Surrogate-model predictions

At the ML-predicted r²SCAN+rVV10 level, Cu (111)/AuSn4 (010) shows a work of separation (WoS) of 1.9 J/m^2.